Machine-learning estimates

Within ML-r2SCAN, Nb2CoPtGe (P4/nmm) is found to have a ρλ of 18.8 ×10⁻¹⁶ Ω m².

Within ML-r2SCAN, Hf3Ga5 (Cmcm) is found to have a ρλ of 21.8 ×10⁻¹⁶ Ω m².

Within ML-r2SCAN, CaGa4Ir (Pmma) is found to have a ρλ of 23.0 ×10⁻¹⁶ Ω m².

Within ML-r2SCAN+rVV10, Ba2AuWTe5 (Cmc21) is found to have a ρλ of 108 ×10⁻¹⁶ Ω m².

La2PdSn4 (Amm2) was studied in ML-r2SCAN, where its ρλ equals 23.9 ×10⁻¹⁶ Ω m².

TiRu5Ga6 (P3m1) was studied in ML-r2SCAN, where its ρλ equals 16.4 ×10⁻¹⁶ Ω m².

La3Ga2Ag4 (C2/m) was studied in ML-r2SCAN, where its ρλ equals 19.5 ×10⁻¹⁶ Ω m².

Within ML-r2SCAN, Pr2Cd3InGe4 (P-4m2) is found to have a ρλ of 23.3 ×10⁻¹⁶ Ω m².

Zr2Ho3Ga9 (C2/c) was studied in ML-r2SCAN, where its ρλ equals 26.3 ×10⁻¹⁶ Ω m².

Within ML-r2SCAN+rVV10, Ag3TcCl8 (C222) is found to have a ρλ of 69 ×10⁻¹⁶ Ω m².

La4Ag (I4/mmm) was studied in ML-r2SCAN, where its ρλ equals 21.5 ×10⁻¹⁶ Ω m².

Hf2Au2Zn15 (R-3m) was studied in ML-r2SCAN, where its ρλ equals 19.7 ×10⁻¹⁶ Ω m².

Within ML-r2SCAN, NbNi4Au (F-43m) is found to have a ρλ of 17.6 ×10⁻¹⁶ Ω m².

Ru4RhGa5 (P4/mmm) was studied in ML-r2SCAN, where its ρλ equals 7.8 ×10⁻¹⁶ Ω m².

Mg3Cu4Zn4 (Immm) was studied in ML-r2SCAN, where its ρλ equals 11.0 ×10⁻¹⁶ Ω m².

Within ML-r2SCAN, Tb3Y21Ta35Nb5 (Cmmm) is found to have a ρλ of 17.5 ×10⁻¹⁶ Ω m².

Within ML-r2SCAN, YFeNiMn2 (I-4m2) is found to have a ρλ of 19.9 ×10⁻¹⁶ Ω m².

Within ML-r2SCAN, TiPt5Zn2 (I4/mmm) is found to have a ρλ of 17.3 ×10⁻¹⁶ Ω m².

Ni2GeGa (P4/mmm) was studied in ML-r2SCAN, where its ρλ equals 9.7 ×10⁻¹⁶ Ω m².

MgAgO2 (Cmme) was studied in ML-r2SCAN, where its ρλ equals 39.7 ×10⁻¹⁶ Ω m².

La6IrTl2 (Pnnm) was studied in ML-r2SCAN, where its ρλ equals 36.8 ×10⁻¹⁶ Ω m².

Within ML-r2SCAN, NiCuAs (F-43m) is found to have a ρλ of 6.7 ×10⁻¹⁶ Ω m².

Within ML-r2SCAN, Zr4Fe6AlSi (P-3m1) is found to have a ρλ of 26.0 ×10⁻¹⁶ Ω m².

Within ML-r2SCAN, Ga4Ni7Pd5Au5 (Immm) is found to have a ρλ of 14.9 ×10⁻¹⁶ Ω m².